Neural-network predictions for materials that may not exist (not calculations)

ML-DFT-r2SCAN run on NiZn₂IrO₆ in P2₁/c, #14, (001) slab finished: directionally averaged tensile surface stress = -0.97 N/m
ML-DFT-r2SCAN run on Ca₄Zr₃Ga₃As₃Rh₁₅ in P4/mmm, #123, (001) slab finished: directionally averaged tensile surface stress = 1.18 N/m
ML-DFT-r2SCAN run on PrCuSb2 in P4/nmm, (001) surface finished: directionally averaged tensile surface stress = -0.01 N/m
ML-DFT-r2SCAN run on HfTi₄C₅ in I4/mmm, #139, (001) slab finished: directionally averaged tensile surface stress = 3.28 N/m
ML-r2SCAN+U run on ScInS₂O₈ in P3̄m1, #164, (101̄2) slab finished: directionally averaged tensile surface stress = 0.45 N/m
ML-r2SCAN+rVV10 run on Ba2SiTe2S2 in P21/m, (001) surface finished: directionally averaged tensile surface stress = 0.21 N/m
ML-DFT-r2SCAN run on YbW₆Se₈ in R3̄, #148, (112̄0) slab finished: directionally averaged tensile surface stress = 0.78 N/m
ML-DFT-r2SCAN run on CaRuO₃ in Pnma, #62, (001) slab finished: directionally averaged tensile surface stress = 0.92 N/m
ML-DFT-r2SCAN run on Ba₃Gd₂O₇ in I4/mmm, #139, (001) slab finished: directionally averaged tensile surface stress = 0.69 N/m
ML-DFT-r2SCAN run on ZrCo3 in Pmmn, (010) surface finished: directionally averaged tensile surface stress = 1.69 N/m
ML-DFT-r2SCAN run on TaMoN₂ in Pnma, #62, (101) slab finished: directionally averaged tensile surface stress = 0.96 N/m
ML-DFT-r2SCAN run on Sc₂PtCu in Fm3̄m, #225, (110) slab finished: directionally averaged tensile surface stress = 1.81 N/m